A fitted model's guesses for possibly hypothetical materials (not calculations)

When cubic SrHg(110) on a hexagonal MoS2(0001) substrate is calculated with ML-r2SCAN+rVV10 with HSE06 band edges (remark: this method failed a lab check), the electron barrier is 0.4 eV.
When rhombohedral Ti5Al2C3(0001) on a monoclinic V2O5(001) substrate is calculated with ML-r2SCAN+rVV10 with HSE06 band edges (remark: this method failed a lab check), the electron barrier is 0.3 eV.
We ran ML-r2SCAN+rVV10 with HSE06 band edges on body-centered tetragonal In(101) on a rhombohedral InBO3(10-14) substrate (remark: this method failed a lab check) and found that its electron barrier is 1.1 eV.
When antifluorite Rh2P(111) on a trigonal CaSb2O6(10-11) substrate is calculated with ML-r2SCAN+rVV10 with HSE06 band edges (remark: this method failed a lab check), the electron barrier is 1.2 eV.
When TiSi2(001) [Cmcm] on a cubic GaN(111)A substrate is calculated with ML-r2SCAN+rVV10 with HSE06 band edges (remark: this method failed a lab check), the electron barrier is 0.8 eV.
We ran ML-r2SCAN+rVV10 with HSE06 band edges on fcc Co(111) on a rock-salt NiO(100) substrate (remark: this method failed a lab check) and found that its electron barrier is 2.6 eV.
When monoclinic Pt6Si5(001) on a cubic MgSe2(100) substrate is calculated with ML-r2SCAN+rVV10 with HSE06 band edges (remark: this method failed a lab check), the electron barrier is 1.8 eV.
When hexagonal HfB2(10-11) on an antifluorite Na2O(110) substrate is calculated with ML-r2SCAN+rVV10 with HSE06 band edges (remark: this method failed a lab check), the electron barrier is 0.1 eV.